Estimates from a network trained on simulations for possibly hypothetical materials (not simulated directly).

With ML-r²SCAN, we obtain for AgMoTe₂ [P1̄] a hole-polaron mass m_pol of 0.93 mₑ.
With ML-r2SCAN+rVV10 and r2SCAN, we obtain for GaSiTe [R3̄m] a hole-polaron mass m_pol of 0.243 mₑ.
Calculations on CdInSbTe [Pmm2] with ML-r2SCAN+rVV10 and r2SCAN yield a hole-polaron mass m_pol of 0.242 mₑ.
Calculations on Ba₂GeMgNi₂O₁₂ [Pm] with ML-r2SCAN+U yield a hole-polaron mass m_pol of 6.7 mₑ.
Calculations on Mg5Bi2O2 [P4/mmm] with ML-r2SCAN+rVV10 and r2SCAN yield a hole-polaron mass m_pol of 0.43 mₑ.
Calculations on MoO₈TiY₂ [I4̄] with ML-r²SCAN yield a hole-polaron mass m_pol of 10.1 mₑ.
Calculations on Ga₅NaS₈ [P4̄2m] with ML-r²SCAN yield a hole-polaron mass m_pol of 3.34 mₑ.
With ML-r²SCAN, we obtain for OSrTeZn [P6₃mc] a hole-polaron mass m_pol of 1.05 mₑ.
Calculations on Hf2N2S [Immm] with ML-r²SCAN yield a hole-polaron mass m_pol of 0.75 mₑ.
Calculations on Sr6SSe5 [C2/m] with ML-r2SCAN+rVV10 and r2SCAN yield a hole-polaron mass m_pol of 1.14 mₑ.
Calculations on Na₃NbS₄ [I4̄3m] with ML-r2SCAN+rVV10 and r2SCAN yield a hole-polaron mass m_pol of 3.14 mₑ.
Calculations on ruthenium diarsenide [Pnnm] with ML-r²SCAN yield a hole-polaron mass m_pol of 0.72 mₑ.
With ML-r2SCAN+rVV10 and r2SCAN, we obtain for Se₄Sr₂Zr [I4/mmm] a hole-polaron mass m_pol of 1.16 mₑ.
With ML-r2SCAN+rVV10 and r2SCAN, we obtain for Ag₂GaInS₂Se₂ [R3] a hole-polaron mass m_pol of 0.76 mₑ.
Calculations on K3Y3Sb4 [I-43d] with ML-r²SCAN yield a hole-polaron mass m_pol of 0.95 mₑ.
Calculations on O₆Ta₃Ti [R3̄] with ML-r2SCAN+U yield a hole-polaron mass m_pol of 3.52 mₑ.
With ML-r²SCAN, we obtain for Ba3SrCa2Pt3O12 [C2/m] a hole-polaron mass m_pol of 7.1 mₑ.
With ML-r2SCAN+rVV10 and r2SCAN, we obtain for S₅Sr₆Te [C2/m] a hole-polaron mass m_pol of 1.18 mₑ.
Calculations on Rb3In14GeSb2Se43 [P-1] with ML-r2SCAN+rVV10 and r2SCAN yield a hole-polaron mass m_pol of 2.96 mₑ.
Calculations on praseodymium oxysulphide [P3̄m1] with ML-r²SCAN yield a hole-polaron mass m_pol of 2.28 mₑ.
Calculations on BiNaTe₂ [R3̄m] with ML-r2SCAN+rVV10 and r2SCAN yield a hole-polaron mass m_pol of 1.46 mₑ.
With ML-r2SCAN+rVV10 and r2SCAN, we obtain for potassium tetrathioarsenate [Cmc2₁] a hole-polaron mass m_pol of 5.1 mₑ.
With ML-r²SCAN, we obtain for AlNOZn [P1̄] a hole-polaron mass m_pol of 3.62 mₑ.
Calculations on K₃Np₃O₁₂PbRb [C2/c] with ML-r²SCAN yield a hole-polaron mass m_pol of 17.2 mₑ.